Every entry in this file is a machine-learned estimate of what the listed functional would return, not a calculated or measured result. Some random noise has been added.

For germanium containing one Au atom in an interstitial position attached to a single Be3V defect, the incremental binding energy (separate cluster and interstitial minus the combined complex, all neutral) expected from surrogate HSE06 is 4.6 eV.
In the surrogate HSE06 description of bulk 2H-WS2 in which a vacant W site has captured B at an interstitial site, the defect-pair binding energy (all species neutral, positive for attraction) is 3.8 eV.
This section concerns the W(110)/V2C(111) (ζ-Fe2N structure) interface after the addition of B at a dose of 5.6e14 cm^-2 (remark: not checked against measurements), whose film-substrate work of separation (including relaxation, with the impurity remaining on the surface where it is more stable) in surrogate r2SCAN is about 4.64 J/m².
The surrogate HSE06 functional places the defect binding energy (pair and separate parts all uncharged, positive means bound) for the nearest-neighbour configuration of the Bi_B substitutional defect and Si at a site normally held by N in cubic BN at 4.81 eV.
For the Sn(100)/anti-anatase-type Mo2N(100) stack with 7.0e14 atoms/cm² of Cl between the layers (remark: this method has passed no lab check, and failed one on pairs that react), the surrogate r2SCAN+rVV10 relaxed interfacial work of separation is 0.5 J/m².
For a layer of TiN(001) on a substrate of C40-type TaSi2(10-11) with C at a dose of 1.2e15 cm^-2 sandwiched between them (remark: this method has passed no lab check, and failed one on pairs that react), the relaxed work of adhesion at the surrogate r2SCAN+rVV10 level of theory is 0.76 J/m².
Within surrogate HSE06, the defect-pair binding energy for a defect pair in monolayer MoS2 with the O-on-S substitution next to an added Ta atom on top of the layer (remark: all defects neutral) comes to about 1.65 eV.
